{"compound": "lanthanum chromium tungsten oxide (LaCrWO6)", "space_group": "P-31c, No. 163", "method": "ML-r2SCAN+U", "hole mass (in the ab plane) [m_e]": 5.1}
{"compound": "Ni11Cu2InGe2P2", "space_group": "P4/mmm, No. 123", "method": "ML-r2SCAN", "interband ε2 (0.75 eV)": 53}
{"compound": "Zr2Cr4Si5", "space_group": "Ibam", "method": "ML-PBEsol", "largest atomic moment [μB]": 0.49}
{"compound": "Al-Au-In compound AlAu2In4", "space_group": "C2/m, No. 12", "method": "ML-r2SCAN", "reflectance (450 nm) [%]": 76.0}
{"compound": "Ti-Ni-Rh-Pd compound TiNiRhPd", "space_group": "Pmmm, No. 47", "method": "ML-r2SCAN", "states at Fermi level with spin-orbit coupling [per eV per atom]": 0.538}
{"compound": "La2Sc2TiSe4O4", "space_group": "P21", "method": "ML-r2SCAN", "hydrostatic bulk modulus [GPa]": 78}
{"compound": "NaRaH3", "space_group": "Pm-3m", "method": "ML-r2SCAN+U and HSE06", "highest polar longitudinal frequency [cm-1]": 1059}
{"compound": "KNaMnH9", "space_group": "Pnma", "system": "at 300 K", "method": "ML-r2SCAN", "lattice thermal conductivity (c) [W/(m K)]": 1.80}
{"compound": "Pd2FeBi", "space_group": "I4/mmm", "method": "ML-r2SCAN", "size of the spin polarisation at Fermi level [%]": 0.8}
{"compound": "TaLi", "space_group": "P4/mmm", "method": "ML-r2SCAN", "lowest plasma frequency [eV]": 3.01}
{"compound": "gallium tin silicide (Ga14SnSi)", "space_group": "P-6m2, No. 187", "method": "ML-r2SCAN", "plasmonic quality −ε1/ε2 at 633 nm": 2.52}
{"compound": "aluminum tungsten carbide (AlWC)", "space_group": "P3m1, No. 156", "method": "ML-r2SCAN", "interband ε2 (1 eV)": 14.3}